Estimates from a network trained on simulations for known or invented materials (not simulated directly):

ML-r²SCAN run on ScCuSe₂ (P2/m, #10) finished: formation energy = -1.29 eV/atom
ML-r²SCAN+U+rVV10 run on CsGdCrF6 (C2) finished: electron effective mass = 16.4 m_e
ML-r²SCAN run on Rh₂Ti₂Zr (Cmc2₁, #36) finished: plasma frequency = 2.60 eV
ML-HSE06 + SOC run on junction between AlAsP (56.25% P) and InAs on a (001) In₀.₁₇₅Ga₀.₈₂₅As substrate (remark: this method failed a lab check) finished: electron barrier from the first layer into the second = -0.50 eV